Output of a DFT surrogate for materials that may not exist:

Q: What does ML-DD-RSH-CAM give for hydrogen at an interstitial site (H_i) in Ge(TeO3)2 (P2_1/c) (remark: further charges may be stable)?
A: The (+1/0) CTL above the VBM is 4.72 eV.

Q: What does ML-r2SCANh give for InGa2AlO6 (C2/m)?
A: The formation energy is -2.32 eV per atom.